Ag(110) deposited on Ca$_3$WO$_6$(10$\bar{1}$) by ML-r2SCAN+rVV10 with HSE06 band edges (remark: this method failed a lab check) → Schottky barrier height for electrons 1.08 eV